# Output of a DFT surrogate for known or invented materials (not calculations)

With ML-r2SCAN+rVV10, we obtain for ScBiSe (No. 62) a predicted least direct gap with spin-orbit coupling of 0.44 eV.

Calculations on Ge2SeO6 (No. 12) with ML-HSE06 hybrid DFT yield a predicted least direct gap with spin-orbit coupling of 4.14 eV.

With ML-r2SCAN+rVV10, we obtain for C20H16Cl2N4Se8Pt (No. 2) a predicted least direct gap with spin-orbit coupling of 0.85 eV.

With ML-GW (G0W0 from r2SCAN), we obtain for RuSF2 (No. 12) a predicted least direct gap with spin-orbit coupling of 1.86 eV.

With ML-r2SCAN meta-GGA, we obtain for RbHgHF6 (No. 8) a predicted least direct gap with spin-orbit coupling of 1.09 eV.

Calculations on K2LiPaTe4 (P2/m) with ML-r2SCAN+rVV10 yield a predicted least direct gap with spin-orbit coupling of 0.81 eV.

With ML-r2SCAN+rVV10, we obtain for RbCuHfTe2Se (No. 11) a predicted least direct gap with spin-orbit coupling of 0.16 eV.

With ML-HSE06 hybrid DFT, we obtain for CsLaHgS3 (No. 63) a predicted least direct gap with spin-orbit coupling of 2.85 eV.

With ML-HSE06 hybrid DFT, we obtain for Ga5Ag5GeTe3S8 (No. 9) a predicted least direct gap with spin-orbit coupling of 1.66 eV.

Calculations on LiRaPO4 (P-1) with ML-HSE06 hybrid DFT yield a predicted least direct gap with spin-orbit coupling of 6.43 eV.

With ML-r2SCAN meta-GGA, we obtain for NiPtF6 (No. 148) a predicted least direct gap with spin-orbit coupling of 2.31 eV.

Calculations on FrRb2SiF7 (No. 127) with ML-r2SCAN meta-GGA yield a predicted least direct gap with spin-orbit coupling of 6.31 eV.

Calculations on ordered Zn0.4Cd0.6Sb0.4AsP0.6 (No. 5) with ML-r2SCAN+rVV10 yield a predicted least direct gap with spin-orbit coupling of 0.83 eV.

Calculations on Ba3CdSb2O9 (No. 194) with ML-r2SCAN meta-GGA yield a predicted least direct gap with spin-orbit coupling of 3.16 eV.

With ML-HSE06 hybrid DFT, we obtain for Y2SiF8 (No. 12) a predicted least direct gap with spin-orbit coupling of 5.83 eV.

Calculations on NaTl2PaF8 (I-4m2) with ML-HSE06 hybrid DFT yield a predicted least direct gap with spin-orbit coupling of 4.36 eV.

With ML-HSE06 hybrid DFT, we obtain for C4H14F6Se2Pb (No. 14) a predicted least direct gap with spin-orbit coupling of 3.78 eV.

Calculations on Dy2Zn(SO4)2(TeO3)2 (P-1) with ML-HSE06 hybrid DFT (remark: 4f levels left out) yield a predicted least direct gap with spin-orbit coupling of 5.81 eV.

Calculations on La2SrO4 (No. 64) with ML-GW (G0W0 from r2SCAN) yield a predicted least direct gap with spin-orbit coupling of 5.22 eV.

With ML-r2SCAN+rVV10, we obtain for Nb3As2Ir3S14 (No. 8) a predicted least direct gap with spin-orbit coupling of 0.67 eV.

With ML-HSE06 hybrid DFT, we obtain for Sn4HgTe2Se2S2 (No. 8) a predicted least direct gap with spin-orbit coupling of 0.65 eV.

With ML-r2SCAN meta-GGA, we obtain for DyMo2InO9 (No. 15) (remark: 4f levels left out) a predicted least direct gap with spin-orbit coupling of 3.75 eV.

With ML-r2SCAN+rVV10, we obtain for Cs2AgSbI6 (No. 225) a predicted least direct gap with spin-orbit coupling of 1.39 eV.

Calculations on Ho2MgO4 (No. 12) with ML-r2SCAN meta-GGA (remark: 4f levels left out) yield a predicted least direct gap with spin-orbit coupling of 4.29 eV.